Estimated by a model fitted to DFT

rhombohedral LaAlO3, Mg_Al-Mn_La complex by estimated HSE06 (remark: shallow levels aren't counted) -> -1/-2 thermodynamic level below the CBM 3.02 eV
Ga2O3 (C2/m), Mo on the Ga site paired with a Ga vacancy in the -2 charge state, β-phase by ML-estimated r2SCAN -> long-range migration barrier 2.64 eV
α-Al2O3, C interstitial [0] by surrogate HSE06 -> hopping barrier for long-range diffusion 2.59 eV
alpha-quartz SiO2 (P3221), vacancy of O next to interstitial Fe by ML-predicted HSE06 -> charge-conserving binding energy for v_O(0) + Fe_i(+1) → v_O–Fe_i(+1) 0.78 eV
rutile SnO2, Be on Sn's site next to I on O's site by ML-estimated HSE06 (remark: shallow levels aren't counted) -> CBM-referenced depth of ε(+3/+1) 2.21 eV
wurtzite GaN, extra, interstitial H atom beside substitutional Nb on the Ga sublattice by ML-HSE06 (remark: shallow levels aren't counted) -> (+1/0) level measured from the valence band maximum 2.57 eV
monoclinic HfO2 (P21/c), W atom occupying a Hf site next to a Cu atom at an interstitial site by surrogate HSE06 -> binding energy in the neutral charge state 0.96 eV
Si2N2O (Cmc21), Se on O's site next to interstitial Ni by surrogate HSE06 -> complex binding energy with E_F at the conduction band's bottom 0.44 eV
c-boron nitride, complex of a vanadium interstitial defect and a vanadium interstitial defect by ML-predicted hybrid DFT (HSE06) (remark: shallow levels aren't counted) -> transition level above valence band (+2/+1) 3.22 eV
Hf0.5Zr0.5O2 in hafnia's polar orthorhombic form, with Hf and Zr in alternate (001) planes, vacant Hf site immediately neighbouring a vacancy left by a missing Hf atom by surrogate HSE06 (remark: shallow levels aren't counted) -> position of the 0/-1 level above the VBM 1.56 eV
diamond-cubic Ge, single La atom replacing Ge and interstitial H on neighbouring sites by ML-predicted HSE06 -> binding energy (positive if they attract) (Fermi level at the conduction band's bottom) 0.38 eV
3C-SiC, boron in place of one carbon atom paired with substitutional bismuth on the carbon sublattice by estimated HSE06 -> equilibrium binding energy at mid-gap 0.74 eV